Predictions of a model fitted to DFT for real and hypothetical materials (not first-principles results):

We ran ML-r2SCAN+rVV10 with HSE06 band edges on the R-3m RbLaSe$_{2}$(11-20)/Pnma NdRhO$_{3}$(001) interface (remark: 4f levels left out) and found that its electron barrier from the substrate into the film is 0.53 eV.
When P6$_{3}$/mmc CrSb(0001) on P-31m SrSb$_{2}$O$_{6}$(11-20) is calculated with ML-r2SCAN+rVV10, the shortest nearest-neighbour distance across the interface is 1.86 angstrom.
We ran ML-r2SCAN+rVV10 on MgCaLi$_{8}$Ge$_{4}$Se$_{14}$ (Cc, no. 9) and found that its estimated derivative of the band gap with respect to ln V is 0.45 eV.
We ran ML-r²SCAN on Zr4Ag3Au (P4mm) and found that its ε$_{2}$^inter(1 eV) is 21.4.
We ran ML-r²SCAN on SnIr$_{5}$VScB$_{2}$ (Pmc2$_{1}$, no. 26) and found that its R(450 nm) is 51.0 %.
We ran ML-r²SCAN on Mo$_{2}$MnCo$_{3}$ intermetallic (R-3m, no. 166) and found that its crystal binding energy relative to isolated atoms is 4.70 eV/atom.
We ran ML-r²SCAN on Ca2BNbO6 (P21/c) and found that its maximum phonon gap width Δω$_{max}$ is 162 cm^-1.
We ran ML-r2SCAN shifted to the HSE06 gap on PuAg$_{3}$Ge$_{2}$O$_{8}$ (P-3m1, no. 164) and found that its ordinary refractive index at 589 nm is 2.30.